Machine-learning estimates, not calculations

{"compound": "polar orthorhombic HfO2", "system": "complex of substitutional Lu on the Hf site and one Fe atom in an interstitial position at nearest-neighbour separation", "method": "ML-predicted HSE06", "remark": "shallow levels aren't counted", "(+3/+2) level measured from the valence band maximum [eV]": 1.17}
{"compound": "4H-SiC", "system": "substitutional Sn on the C site adjacent to substitutional Pt on the Si site", "method": "surrogate HSE06", "remark": "shallow levels aren't counted", "0/-1 level, VBM-referenced [eV]": 1.66}
{"compound": "α-Al2O3", "system": "nearest-neighbour pair of one Be atom in place of a host Al atom and a single La atom replacing Al", "method": "ML-predicted HSE06", "remark": "shallow levels aren't counted", "transition level above valence band (+2/+1) [eV]": 0.51}
{"compound": "wurtzite AlN", "space_group": "P63mc", "system": "Ta on the Al site paired with interstitial Mn", "method": "ML-predicted HSE06", "remark": "shallow levels aren't counted", "transition level above valence band (+4/+3) [eV]": 1.16}